Formula	Space group	Functional	Remark	Result
GaAsSb (Sb fraction 0.125)–Al₀.₅Ga₀.₅As₀.₂₅Sb₀.₇₅ heterointerface, pseudomorphic on InP(001)	-	ML-HSE06 + SOC	this method failed a lab check	valence band offset ΔEv (positive if lower in Al₀.₅Ga₀.₅As₀.₂₅Sb₀.₇₅) -0.17 eV
Mn₂Co₄BTa	P4/mmm	ML-r2SCAN meta-GGA	-	ΔHf -0.23 eV/atom